{"formula": "hexagonal MoTe2(0001) deposited on TiO2(101) [P42/mnm]", "xc": "ML-r2SCAN+rVV10 with HSE06 band edges", "valence band offset (MoTe2 relative to TiO2) [eV]": 2.20}
{"formula": "Cu2ZnGeS4(001) deposited on Ta3N5(001), coincidence cell 2", "xc": "ML-r2SCAN+rVV10 with HSE06 band edges", "valence band offset (Cu2ZnGeS4 relative to Ta3N5) [eV]": 0.14}